Estimated by a model fitted to DFT

estimated r²SCAN+rVV10 run on film of P63/mmc Hf (10-10) on P-6m2 ZrTe (11-20) finished: work of separation = 2.5 J m⁻²
estimated r²SCAN+rVV10 run on film of P4/nmm ZrSiS (001) on Pm-3m YAg (100) finished: work of separation = 2.5 J m⁻²
estimated r²SCAN+rVV10 run on film of Pnma GdScO3 (001) on Fm-3m SrF2 (110) finished: work of separation = 1.2 J m⁻²
estimated r²SCAN+rVV10 run on P63/mmc Nd(0001) on P3221 SiO2(10-11) (remark: this method failed a lab check: work of separation) finished: work of separation = 2.5 J m⁻²
estimated r²SCAN+rVV10 run on film of Fm-3m Yb (100) on P63/mmc Hf (0001) finished: work of separation = 2.2 J m⁻²
estimated r²SCAN+rVV10 run on P42/mnm CoGa3(111) on R-3m KDyS2(10-14) (remark: this method failed a lab check: work of separation) finished: work of separation = 0.9 J m⁻²
estimated r²SCAN+rVV10 run on P6/mmm LaZn5(10-10) on R-3c AlF3(11-20) (remark: this method failed a lab check: work of separation) finished: work of separation = 1.1 J m⁻²
estimated r²SCAN+rVV10 run on film of I4/mmm Ca4Bi2O (001) on Fm-3m LiI (100) finished: work of separation = 0.3 J m⁻²